Output of a DFT surrogate for known or invented materials

When the NaH (100) [Fm-3m]/Ba2ZnN2 (101) [I4/mmm] heterojunction is calculated with ML-r2SCAN+rVV10 with HSE06 band edges, the conduction band offset E_c(NaH) − E_c(Ba2ZnN2) is 1.95 eV.
We ran ML-r2SCAN+rVV10 on Cd3Te2S in Cc and found that its average acoustic velocity is 1.84 km s⁻¹.
We ran ML-r2SCAN meta-GGA on SrYCu2 in Pmn2_1, orthorhombic and found that its interband contribution to ε_2 at 5 eV is 3.74.
When BaLa10Ga2Ni8Au2 in C2/m, monoclinic is calculated with ML-r2SCAN meta-GGA, the dip position in the reflection spectrum is 471 nm.
When interstitial H in Nb2Pd3Se8 in Pbam (in the growth that favours it most) is calculated with ML-r2SCAN with HSE06 band edges (remark: further charges may be stable), the defect formation energy ΔH_D,q (q = +1, E_F = E_V) is 0.54 eV.
We ran ML-r2SCAN+rVV10 on SrCaTiAl7 in Fm-3m, cubic and found that its 450 nm reflectance is 58.6 %.
We ran ML-r2SCAN meta-GGA on Ru6WCo in Pm-3 and found that its atomisation energy per atom including spin-orbit effects is 5.99 eV per atom.
When Ba5SrTe2O12 in I41/a is calculated with ML-r2SCAN+rVV10, the minimum lattice thermal conductivity is 0.87 W/mK.